Estimates from a network trained on simulations for possibly hypothetical materials (not calculations)

amorphous Zn53Ge29Hf18 oxide by ML-r²SCAN+rVV10 (remark: a learned potential made the glass) → density 6.06 g/cc
Y0.56Mg0.31Si0.13Ox glass by ML-r²SCAN+rVV10 (remark: a learned potential made the glass) → density 4.36 g/cc
Si0.56Al0.27B0.17Ox glass by ML-r²SCAN+rVV10 (remark: a learned potential made the glass) → density 2.28 g/cc
Si0.86Ca0.14Ox glass by ML-r²SCAN+rVV10 (remark: a learned potential made the glass) → density 2.38 g/cc